# Output of a DFT surrogate for possibly hypothetical materials (not first-principles results)

1. amorphous Nb64La36 oxide: ML-r2SCAN meta-GGA (remark: a learned potential made the glass) ε(0) 22.6
2. amorphous Sn0.55Hf0.21In0.14Ga0.1O1.88: ML-r2SCAN meta-GGA (remark: a learned potential made the glass) ε(0) 15.4
3. amorphous silicon titanium oxynitride (Ti/(Si+Ti) = 0.38, N/(N+O) = 0.71): ML-r2SCAN meta-GGA (remark: a learned potential made the glass) ε(0) 14.3
4. amorphous Hf0.61Si0.2Ta0.19O2.09: ML-r2SCAN meta-GGA (remark: a learned potential made the glass) ε(0) 14.6
5. amorphous N-Si-B-C (30 at.% Si, 25 at.% B and 12 at.% C, balance N, density 2.525 g/cm³): ML-r2SCAN meta-GGA (remark: a learned potential made the glass) ε(0) 10.2
6. amorphous Sb31Ga20Se49: ML-r2SCAN meta-GGA (remark: a learned potential made the glass) ε(0) 22.9
7. amorphous In0.08Te0.72S0.2: ML-r2SCAN meta-GGA (remark: a learned potential made the glass) ε(0) 33.1
8. amorphous As0.38Sb0.21Se0.41: ML-r2SCAN meta-GGA (remark: a learned potential made the glass) ε(0) 18.8
9. amorphous Ga52Sn41Ir7 oxide: ML-r2SCAN meta-GGA (remark: a learned potential made the glass) ε(0) 13.4
10. amorphous Co47Si37Sn16 oxide: ML-r2SCAN meta-GGA (remark: a learned potential made the glass) ε(0) 8.5
11. amorphous As33Ge16In51: ML-r2SCAN meta-GGA (remark: a learned potential made the glass) ε(0) 24.9
12. amorphous Zn0.33In0.28Ga0.27Sn0.12O1.4: ML-r2SCAN meta-GGA (remark: a learned potential made the glass) ε(0) 14.1